{"compound": "barium sulfide (BaS)", "space_group": "C2221, no. 20", "system": "(021) surface", "method": "ML-r2SCAN+U+rVV10", "ionization potential [eV]": 4.3}
{"compound": "β-Al0.75In0.5Ga0.75O3/β-Al0.75Ga1.25O3 on β-Al0.5In0.5GaO3(010)", "method": "an ML model of a dielectric-dependent hybrid + SOC", "remark": "this method failed a lab check", "electron barrier from the first layer into the second [eV]": 0.6}
{"compound": "monolayer Bi2Se3 on Ru(0001)", "method": "ML-r2SCAN+rVV10", "unrelaxed work of separation [J/m²]": 2.1}
{"compound": "KDyBeCd3Te5S(-221) slab", "space_group": "P1, no. 1", "method": "ML-r2SCAN meta-GGA", "remark": "4f levels left out", "ionization potential [eV]": 5.3}